Neural-network predictions for possibly hypothetical materials

With ML-r2SCAN+rVV10, we obtain for Pb(111) on MoN(10−11) (remark: this method failed a lab check) a work of interfacial separation per unit area of 1.7 J/m². With ML-r2SCAN+U, we obtain for KNd2Mn2FeO9(10-10) surface (space group P63/mmc) (from the bulk band edges) (remark: 4f levels left out) a valence band maximum below the vacuum level of 5.0 eV. Calculations on Ni3V2O6 (space group P-1) with ML-r2SCAN+U yield a predicted energy gap of 1.1 eV. Calculations on the (100) surface of Ba2NdTaO6 (space group C2/m) with ML-r2SCAN yield a surface energy σ of 1.1 J/m². Calculations on amorphous Co57Hf18Ni19Fe6 with ML-r2SCAN (remark: a learned potential made the glass) yield a mass density of 10.6 g/cm3. With ML-HSE06, we obtain for amorphous Si0.79Al0.21O0.948N0.632 (remark: a learned potential made the glass) a predicted electronic gap counting tail states of 4.6 eV. Calculations on amorphous 51TeO2·49ZrO2 with ML-r2SCAN+rVV10 (remark: a learned potential made the glass) yield a formation energy E_f of -2.3 eV atom⁻¹. Calculations on ordered Zn0.5Hg0.5Se (space group P-4m2) with ML-HSE06 yield an enthalpy of formation of -0.6 eV atom⁻¹. With ML-r2SCAN+rVV10, we obtain for P4/nmm LaOF(001) on Fd-3m NdMg2(100) (remark: this method failed a lab check) an interface separation energy of 1.3 J/m². Calculations on AgMg(110) on NiSi2(111) with ML-r2SCAN+rVV10 (remark: this method failed a lab check) yield a work of interfacial separation per unit area of 2.0 J/m². With ML-r2SCAN, we obtain for a neutral Ga vacancy in CaGa2Sb2O7 (space group R32) (Ga-rich) a formation energy E_f of 7.9 eV. With ML-r2SCAN, we obtain for Ti2Mn3In2Ga2Se3(110) surface (space group Cmmm) a vacuum work function of 4.1 eV. With ML-r2SCAN, we obtain for NiGeIrGa (space group Pmmm) a bulk modulus of 196 GPa. Calculations on a film of TiH2 on AlGaSb2(001) with ML-r2SCAN yield an areal energy density of the interface of 1.1 J/m². With ML-r2SCAN+rVV10, we obtain for LaBi3S6 (space group P21/m) an effective mass of holes of 1.4 m_e. With ML-r2SCAN, we obtain for BaRh3Ga2 (space group Cmmm) a plasma frequency ωp of 4.0 eV.